Neural-network predictions for real and hypothetical materials (not simulated directly)

## MnKBr3 (No. 62)
ML-r2SCAN+U+rVV10 results
transverse acoustic velocity: 1.82 km/s